- a-Te-In-P (36 at.% In and 27 at.% P, balance Te): ML-r2SCAN+rVV10 (remark: a learned potential made the glass) formation energy per atom -0.2 eV per atom
- Na2Sr2Ta2Cu3Si4O19 in Pmmn, (201) surface: ML-r²SCAN VBM depth below vacuum 5.5 eV
- (110)-oriented GaIr3 surface in Fm-3m: ML-RPBE RPBE-calculated nitrogen adsorption energy ΔE_N* -0.1 eV
- InAs1−xPx (x = 0.9375)/In0.0625Al0.1875Ga0.75As0.25Sb0.75 interface, strained to GaSb (001): ML-HSE06 + SOC (remark: this method failed a lab check) CBO (second layer − the first layer) 0.3 eV